Estimated by a model fitted to DFT

crystal; space group; system; method; binding energy of the complex (energy cost of separating the pair) for neutral defects [eV]
HfO2; Pca21; Nb on Hf's site next to interstitial H; ML-HSE06 hybrid DFT; 1.87
4H-CSi; -; Ge–Mg defect pair (Ge_C–Mg_Si); ML-HSE06 hybrid DFT; 1.12